Machine-learning estimates, not calculations

At the ML-predicted HSE06 level, the complex formed by zirconium replacing hafnium and molybdenum replacing hafnium in HfO$_2$ (Pca2$_1$, no. 29) (remark: shallow levels aren't counted) shows a transition level above valence band (0/-1) of 4.53 eV.